Estimates, from a fitted model

ML-estimated band gap [electronvolts]
Ba0.5Sr1.5Fe2O5 = 2.09
Zn0.42Hg0.58Se = 0.70
Bi0.46Sb1.54Se2.6S0.4 = 0.97
CsTiCdO3F = 3.93
Cu1.8S0.95Se0.05 [R-3m] = 2.14
BiSeCl = 1.52
EuCdSnS4 [Ama2] = 2.24
SmLuO3 = 5.45
HfGe0.98Si0.02O4 = 5.82
BaNd2Se4 = 2.16
Al4CdP4S = 2.36
AgI0.1Br0.9 = 2.39
RbInI3 = 2.09
C0.75In0.25TeClO3 = 3.95
CaIr(BO3)2 = 1.63
TbCuMoH3O7 = 2.67
Na2Fe3H2F10 = 4.66
Rb2TaZnO4 = 4.47
Ca2CO3Br2 = 5.75
barium orthogermanate = 5.10
SrBe2P2 [P-3m1] = 1.71
KCs2P [Fm-3m] = 1.13
Cd4Sn2I3 = 1.80
Pb0.97Sr0.03Te0.45Se0.35S0.2 = 0.38